Estimated by a model fitted to DFT

[surrogate HSE06 hybrid DFT] 4H-CSi, complex formed by zinc incorporated on the carbon sublattice and vanadium incorporated on the silicon sublattice: binding energy (positive if they attract) (Fermi level at the conduction band's bottom) = -0.29 eV
[ML-HSE06] zinc-blende AlAs, nearest-neighbor pair of interstitial K and a vacancy on the Al site: binding energy of the complex formed via v_Al(-2) + K_i(+1) → v_Al–K_i(-1) = 1.36 eV
[estimated HSE06] hexagonal La2O3, 1NN complex of one Fe atom in place of a host La atom with the Si_La substitutional defect: binding energy of the +1 complex = 0.27 eV
[estimated HSE06] rutile GeO2, Ca on Ge's site next to Cd on Ge's site: binding energy (positive if they attract) (Ca_Ge(-2) + Cd_Ge(-2) → Ca_Ge–Cd_Ge(-4)) = -1.58 eV
[ML-estimated HSE06] bixbyite In2O3, 1NN complex of substitutional Te on the O site with Li at a site normally held by In: fixed-charge binding energy (q = -2) = 1.09 eV
[ML-HSE06] diamond, O_C-F_i complex: binding energy of the neutral pair = 5.83 eV
[ML-estimated HSE06] monoclinic ZrO2 (P21/c), nearest-neighbor pair of an extra, interstitial Na atom and Cl in place of one O atom: E_B (neutral) = 0.55 eV
[ML-predicted HSE06] monoclinic HfO2 (P21/c), complex of a barium atom occupying a hafnium site and substitutional lanthanum on the hafnium sublattice: reaction energy gain for Ba_Hf(+1) + La_Hf(0) → Ba_Hf–La_Hf(+1) = 0.46 eV
[ML-predicted HSE06] w-AlN, Fe-on-Al substitution as a nearest neighbour of Mn occupying one Al site: stabilization energy of the pair in Fe_Al(0) + Mn_Al(+1) → Fe_Al–Mn_Al(+1) = 0.22 eV
[surrogate HSE06] wurtzite GaN, nearest-neighbor pair of a chromium interstitial and sodium at a gallium site: binding energy (positive if they attract) (Na_Ga(-2) + Cr_i(+2) → Na_Ga–Cr_i(0)) = 2.93 eV
[estimated HSE06] tetragonal rutile SnO2, 1NN complex of B on the Sn sublattice with substitutional Ba on the Sn site: complex binding energy, B_Sn(+1) + Ba_Sn(+1) → B_Sn–Ba_Sn(+2) = 1.81 eV
[estimated HSE06] ceria (CeO2) (Fm-3m), Al_Ce-K_i pair: reaction energy gain for Al_Ce(-1) + K_i(+1) → Al_Ce–K_i(0) = 0.81 eV
[ML-predicted HSE06] periclase (MgO), As_Mg-La_Mg pair: charge-conserving binding energy for As_Mg(-1) + La_Mg(+1) + 2 e⁻ → As_Mg–La_Mg(-2) = 1.47 eV
[surrogate HSE06] tungstenite (WS2) (P63/mmc), nearest-neighbor pair of a N_S substitution and Cd on the W site: pair binding energy (Cd_W(-1) + N_S(-1) → Cd_W–N_S(-2)) = -0.12 eV
[ML-HSE06] Hf0.5Zr0.5O2 in hafnia's polar orthorhombic form, with Hf and Zr in alternate (001) planes, Al on Hf's site next to S on O's site: reaction energy gain for Al_Hf(+1) + S_O(+6) → Al_Hf–S_O(+7) = 3.68 eV
[ML-HSE06] cuprite Cu2O, complex of a vacant Cu site and a F_i interstitial: binding energy (positive if they attract) (between neutral defects) = 1.94 eV